# Neural-network predictions

We ran ML-r2SCAN+U on Ca3Be3Te2O12 in P1, No. 1 and found that its energy of formation is -2.5 eV per atom. We ran ML-HSE06+SOC on In0.3125Al0.4375Ga0.25As0.625Sb0.375/In0.625Al0.25Ga0.125As0.6875Sb0.3125 on GaSb(001) (remark: this method failed a lab check) and found that its hole barrier from the first layer into the second is 0.0 eV. When Hf2Au in I41/amd, No. 141 is calculated with ML-r²SCAN, the resistivity at 300 K is 31 μΩ cm. When a MgPd/3C-SiC(001) Schottky junction is calculated with ML-r²SCAN, the interface energy is 1.5 J/m². We ran ML-r2SCAN+rVV10 on the YOBr bilayer (remark: this method failed a lab check) and found that its work of separation is 0.24 J/m². We ran ML-r2SCAN+rVV10 on a ZrN(100)/Ru4Si3(001) stack (remark: this method failed a lab check) and found that its work of separation is 2.8 J/m². When SrHgNiF6 in P-31c is calculated with ML-r2SCAN+U and HSE06, the static permittivity is 8. We ran ML-r²SCAN on ordered CaTe0.2S0.8 in I4/mmm, No. 139 and found that its mean electron mass is 0.4 electron masses.